Within ML-r²SCAN, magnesium iodate (Mg(IO3)2) (P21, monoclinic) is found to have a bandgap (r2SCAN, SOC not included) of 4.13 eV. Sc3SCl7 (P3m1, trigonal) was studied in ML-r²SCAN, where its bandgap (r2SCAN, SOC not included) equals 3.32 eV. C20H26HgBr4O12S2 (P-1, triclinic) was studied in ML-r²SCAN, where its bandgap (r2SCAN, SOC not included) equals 3.33 eV. CaP2 (I4/mcm, tetragonal) was studied in ML-r²SCAN, where its bandgap (r2SCAN, SOC not included) equals 0.50 eV. Within ML-r²SCAN, C2Li9CuN2S2 (P21/c) is found to have a bandgap (r2SCAN, SOC not included) of 2.17 eV. GeB12C2 (C2/c, monoclinic) was studied in ML-r²SCAN, where its bandgap (r2SCAN, SOC not included) equals 2.46 eV. Within ML-r²SCAN, TlSr2YCl8 (P2/m, monoclinic) is found to have a bandgap (r2SCAN, SOC not included) of 4.36 eV. Zn4MnSe5 (P3m1, trigonal) was studied in ML-r²SCAN, where its bandgap (r2SCAN, SOC not included) equals 1.75 eV. Cs2CdZn2Se4 (C2/m) was studied in ML-r²SCAN, where its bandgap (r2SCAN, SOC not included) equals 1.86 eV. CsNa2Au3As2 (R32) was studied in ML-r²SCAN, where its bandgap (r2SCAN, SOC not included) equals 0.63 eV. BaCa2MoN4 (Pbca) was studied in ML-r²SCAN, where its bandgap (r2SCAN, SOC not included) equals 2.74 eV. Within ML-r²SCAN, C19H14OP (Cmc21) is found to have a bandgap (r2SCAN, SOC not included) of 3.31 eV. Within ML-r²SCAN, Mg8Cd2SbSeS15 (C2/m) is found to have a bandgap (r2SCAN, SOC not included) of 0.34 eV. NbCuHg2S5 (P21/m, monoclinic) was studied in ML-r²SCAN, where its bandgap (r2SCAN, SOC not included) equals 0.63 eV. Within ML-r²SCAN, NaTlSrO3 (C2/c) is found to have a bandgap (r2SCAN, SOC not included) of 1.41 eV. LaMoN3 (Ama2, orthorhombic) was studied in ML-r²SCAN, where its bandgap (r2SCAN, SOC not included) equals 1.40 eV. Na3Mg2CuB2O9 (P21/m) was studied in ML-r²SCAN, where its bandgap (r2SCAN, SOC not included) equals 0.84 eV. Within ML-r²SCAN, HgZnS2 (Pnma) is found to have a bandgap (r2SCAN, SOC not included) of 1.17 eV. Within ML-r²SCAN, BaLiScSe3 (P63/m, hexagonal) is found to have a bandgap (r2SCAN, SOC not included) of 1.65 eV. AlVS4 (I222, orthorhombic) was studied in ML-r²SCAN, where its bandgap (r2SCAN, SOC not included) equals 0.99 eV. KCaYSiCl10 (P-31c, trigonal) was studied in ML-r²SCAN, where its bandgap (r2SCAN, SOC not included) equals 4.81 eV. Be3AlN3 (P63/m, hexagonal) was studied in ML-r²SCAN, where its bandgap (r2SCAN, SOC not included) equals 4.36 eV. Cu2MgSiTe4 (I-42m, tetragonal) was studied in ML-r²SCAN, where its bandgap (r2SCAN, SOC not included) equals 1.03 eV. Within ML-r²SCAN, CsKVS3 (C2/m, monoclinic) is found to have a bandgap (r2SCAN, SOC not included) of 0.91 eV.